## tantalum nitride (100)–ML α-In<sub>2</sub>Se<sub>3</sub> (tetrahedral indium down) interface
ML-r²SCAN+rVV10 with HSE06 band edges results
remark: this method failed a lab check
Φ<sub>Bn</sub>: 0.15 eV

## silver(111)–ML molybdenum ditelluride interface
ML-r²SCAN+rVV10 with HSE06 band edges results
remark: this method failed a lab check
Φ<sub>Bn</sub>: 0.42 eV

## dicalcium nitride–ML hafnium disulfide interface
ML-r²SCAN+rVV10 with HSE06 band edges results
remark: this method failed a lab check
Φ<sub>Bn</sub>: 0.17 eV

## titanium(0001)–ML zirconium nitride chloride interface
ML-r²SCAN+rVV10 with HSE06 band edges results
remark: this method failed a lab check
Φ<sub>Bn</sub>: -0.23 eV

## ruthenium dioxide (110)–ML h-BN interface
ML-r²SCAN+rVV10 with HSE06 band edges results
remark: this method failed a lab check
Φ<sub>Bn</sub>: 3.92 eV

## Ti<sub>2</sub>CCl<sub>2</sub>–ML tin monoxide interface
ML-r²SCAN+rVV10 with HSE06 band edges results
remark: this method failed a lab check
Φ<sub>Bn</sub>: 2.63 eV

## rhenium(10-10)–ML gallium telluride interface
ML-r²SCAN+rVV10 with HSE06 band edges results
remark: this method failed a lab check
Φ<sub>Bn</sub>: 0.86 eV

## titanium nitride (100)–ML platinum diselenide interface
ML-r²SCAN+rVV10 with HSE06 band edges results
remark: this method failed a lab check
Φ<sub>Bn</sub>: 0.49 eV